# Values estimated by a neural network for known or invented materials (not calculations)

Q: What does ML-HSE06+SOC give for In0.3125Ga0.6875As/AlAs0.75P0.25 on In0.375Al0.625As(001)?
A: The estimated bandgap of AlAs0.75P0.25 is 1.66 eV.

Task: estimate the ML-HSE06+SOC result for the interface of Ge1−xSnx (x = 0.03125) with InxGa1−xAs (x = 0.0625), strained to AlP (001).
Answer: estimated bandgap of In0.0625Ga0.9375As 1.24 eV

Task: estimate the ML-HSE06+SOC result for the interface of InxGa1−xAs (x = 0.25) with AlAs, strained to AlAs (001).
Answer: estimated bandgap of AlAs 1.99 eV

Task: estimate the ML-HSE06+SOC result for the interface of In0.375Ga0.625As0.3125P0.6875 with AlxGa1−xSb (x = 0.9375), strained to GaSb (001).
Answer: estimated bandgap of Al0.9375Ga0.0625Sb 1.42 eV

Q: What does ML-HSE06+SOC give for the interface of In0.1875Ga0.8125As0.625P0.375 with In0.5Ga0.5As0.75P0.25, strained to GaAs (001)?
A: The estimated bandgap of In0.5Ga0.5As0.75P0.25 is 1.03 eV.

Q: What does ML-HSE06+SOC give for the interface of InAs with InxGa1−xAs (x = 0.25), strained to InAs0.375Sb0.625 (110)?
A: The estimated bandgap of In0.25Ga0.75As is 0.090 eV.

Q: What does ML-HSE06+SOC give for Si0.46875Ge0.5Sn0.03125/Si0.28125Ge0.71875 on GaAs(110)?
A: The estimated bandgap of Si0.28125Ge0.71875 is 0.88 eV.

Q: What does ML-HSE06+SOC give for the interface of InxGa1−xAs (x = 0.875) with InxAl1−xP (x = 0.6875), strained to In0.5Al0.5As0.3125P0.6875 (110)?
A: The estimated bandgap of In0.6875Al0.3125P is 2.13 eV.

Q: What does ML-HSE06+SOC give for the interface of Ge with Si1−xSnx (x = 0.0625), strained to Ge0.9Sn0.1 (001)?
A: The estimated bandgap of Si0.9375Sn0.0625 is 0.366 eV.

Task: estimate the ML-HSE06+SOC result for the interface of ZnxCd1−xSe (x = 0.6875) with Hg0.125Zn0.625Mg0.25Se, strained to Ge (110).
Answer: estimated bandgap of Hg0.125Zn0.625Mg0.25Se 2.05 eV

Task: estimate the ML-HSE06+SOC result for the interface of InxAl1−xN (x = 0.1875) with AlxGa1−xN (x = 0.5625), strained to GaN (10−10).
Answer: estimated bandgap of Al0.5625Ga0.4375N 3.98 eV

Q: What does ML-HSE06+SOC give for the interface of In0.5Al0.5As0.8125Sb0.1875 with AlxGa1−xSb (x = 0.3125), strained to InP (001)?
A: The estimated bandgap of Al0.3125Ga0.6875Sb is 0.87 eV.

Q: What does ML-HSE06+SOC give for InAs0.125P0.875/AlAs on GaAs0.375P0.625(001)?
A: The estimated bandgap of AlAs is 1.74 eV.

Task: estimate the ML-HSE06+SOC result for the interface of GaP with InxAl1−xP (x = 0.0625), strained to GaAs0.1875P0.8125 (001).
Answer: estimated bandgap of In0.0625Al0.9375P 2.23 eV

Task: estimate the ML-HSE06+SOC result for the interface of In0.4375Al0.25Ga0.3125As0.5P0.5 with ZnxMg1−xSe (x = 0.3125), strained to ZnS0.6875Se0.3125 (001).
Answer: estimated bandgap of Zn0.3125Mg0.6875Se 2.68 eV

Q: What does ML-HSE06+SOC give for the interface of In0.9375Al0.0625As0.875Sb0.125 with AlxGa1−xSb (x = 0.9375), strained to InAs (110)?
A: The estimated bandgap of Al0.9375Ga0.0625Sb is 1.33 eV.